# ML estimates

ML-r2SCAN+rVV10 run on Sn (100)/GeO2 (0001) (quartz type) interface (remark: this method failed a lab check) finished: W_sep = 0.31 J m-2